According to ML-r2SCAN with HSE06 band edges, interstitial O in rhombohedral B₃BaGa₃NpO₁₃ in R-3c, rhombohedral (remark: further charges may be stable) has a (+/0) CTL above the VBM of 1.05 eV.
According to ML-HSE, a Pd substitutional on Cd in tetragonal Cd₅OS₄ in I-4m2, tetragonal (remark: further charges may be stable) has a (+/0) CTL above the VBM of 0.64 eV.
According to ML-r2SCAN with HSE06 band edges, a Sn substitutional on As in monoclinic As₂IrRhTi₂ in Pm, monoclinic (remark: further charges may be stable) has a (+/0) CTL above the VBM of 0.06 eV.
According to ML-r2SCAN with HSE06 band edges, a Mg substitutional on Na in orthorhombic BeNa₂O₂ in Fmmm, orthorhombic (remark: further charges may be stable) has a (+/0) CTL above the VBM of 4.50 eV.
According to ML-HSE, a F substitutional on O in cubic CaIn₂O₄ in Fd-3m, cubic (remark: further charges may be stable) has a (+/0) CTL above the VBM of 3.56 eV.
According to ML-HSE, a Eu substitutional on Ca in trigonal Br₆CaInNa in P-31c, trigonal (remark: further charges may be stable) has a (+/0) CTL above the VBM of 1.63 eV.
At the ML-r2SCAN with HSE06 band edges level, a Rh substitutional on Mo in orthorhombic Mo₃O₁₂Y₂ in Pba2, orthorhombic (remark: further charges may be stable) shows a (+/0) CTL above the VBM of 1.56 eV.
At the ML-DD-RSH-CAM level, a H interstitial in orthorhombic F₃NbO in Cmcm, orthorhombic (remark: further charges may be stable) shows a (+/0) CTL above the VBM of 5.39 eV.
According to ML-HSE, N on O's site in PdSeO4 in C2/c (remark: further charges may be stable) has a (+/0) CTL above the VBM of 0.60 eV.
At the ML-r2SCAN with HSE06 band edges level, a C substitutional on N in orthorhombic GaNOZn in Pmc2₁, orthorhombic (remark: further charges may be stable) shows a (+/0) CTL above the VBM of 0.56 eV.
According to ML-r2SCAN+rVV10 with HSE06 band edges, a Tm substitutional on Hg in cubic HgS in F-43m, cubic (remark: further charges may be stable; 4f levels left out) has a (+/0) CTL above the VBM of 0.35 eV.
According to ML-r2SCAN+rVV10 with HSE06 band edges, a C substitutional on N in monoclinic N₂PtS₂ in C2/m, monoclinic (remark: further charges may be stable) has a (+/0) CTL above the VBM of 1.42 eV.
At the ML-r2SCAN+rVV10 with HSE06 band edges level, a Se-on-In antisite in rhombohedral In₂Mg₂S₂Se₄Zn in R3, rhombohedral (remark: further charges may be stable) shows a (+/0) CTL above the VBM of 0.93 eV.
At the ML-r2SCAN with HSE06 band edges level, a P-on-Ga antisite in tetragonal GaKP₂Zn in I-4m2, tetragonal (remark: further charges may be stable) shows a (+/0) CTL above the VBM of 0.64 eV.
At the ML-DD-RSH-CAM level, a Hf substitutional on Ta in orthorhombic O₄ScTa in Pnc2, orthorhombic (remark: further charges may be stable) shows a (+/0) CTL above the VBM of 1.13 eV.
According to ML-HSE, Ga on Mg's site in MgZn4S5 in P3m1 (remark: further charges may be stable) has a (+/0) CTL above the VBM of 3.19 eV.
According to ML-DD-RSH-CAM, Se vacancy in Ra2SiSe4 in Ama2 (remark: further charges may be stable) has a (+/0) CTL above the VBM of 1.78 eV.
According to ML-HSE, Pm on Sr's site in SrZnAsF in P4/nmm (remark: further charges may be stable; 4f levels left out) has a (+/0) CTL above the VBM of 1.42 eV.
At the ML-r2SCAN with HSE06 band edges level, an O-site vacancy in monoclinic B₂CaO₄ in P2₁/c, monoclinic (remark: further charges may be stable) shows a (+/0) CTL above the VBM of 4.03 eV.
At the ML-DD-RSH-CAM level, a Ca-on-In antisite in monoclinic CaF₅In in C2/c, monoclinic (remark: further charges may be stable) shows a (+/0) CTL above the VBM of 2.23 eV.
At the ML-HSE level, a Sn-on-Ca antisite in orthorhombic AsCaPSn in I2₁2₁2₁, orthorhombic (remark: further charges may be stable) shows a (+/0) CTL above the VBM of 0.35 eV.
According to ML-HSE, a Mn substitutional on Cu in monoclinic CuSe₂Y in C2/m, monoclinic (remark: further charges may be stable) has a (+/0) CTL above the VBM of 1.58 eV.
At the ML-HSE level, a N-on-B antisite in monoclinic B₃InN₄ in Cm, monoclinic (remark: further charges may be stable) shows a (+/0) CTL above the VBM of 1.10 eV.
At the ML-r2SCAN+rVV10 with HSE06 band edges level, an In-site vacancy in monoclinic Ge₃In₂MgTe₂ in C2, monoclinic (remark: further charges may be stable) shows a (+/0) CTL above the VBM of 0.24 eV.
At the ML-r2SCAN+rVV10 with HSE06 band edges level, F on Te's site in Y2Sn3Te6 in C2/m (remark: further charges may be stable) shows a (+/0) CTL above the VBM of 0.79 eV.
At the ML-r2SCAN with HSE06 band edges level, an O-site vacancy in monoclinic C₆H₁₄ClNO₅ in P2₁, monoclinic (remark: further charges may be stable) shows a (+/0) CTL above the VBM of 1.72 eV.
At the ML-r2SCAN+rVV10 with HSE06 band edges level, a H substitutional on Te in monoclinic SSiTe in C2/m, monoclinic (remark: further charges may be stable) shows a (+/0) CTL above the VBM of 0.82 eV.
According to ML-DD-RSH-CAM, a Si substitutional on Ti in tetragonal AlBaLaO₆Ti in P4/nmm, tetragonal (remark: further charges may be stable) has a (+/0) CTL above the VBM of 1.22 eV.
According to ML-DD-RSH-CAM, an Au substitutional on Ga in luzonite-type As₄Ga₃In (remark: further charges may be stable) has a (+/0) CTL above the VBM of 0.08 eV.
According to ML-HSE, Cl on O's site in Ga2Mo4O15 in P21/c (remark: further charges may be stable) has a (+/0) CTL above the VBM of 3.44 eV.
At the ML-HSE level, Se on Zn's site in ZnCdSe2 in Pna21 (remark: further charges may be stable) shows a (+/0) CTL above the VBM of 0.49 eV.
According to ML-r2SCAN with HSE06 band edges, a Cl-on-O antisite in rhombohedral ClLaO in R-3m, rhombohedral (remark: further charges may be stable) has a (+/0) CTL above the VBM of 4.68 eV.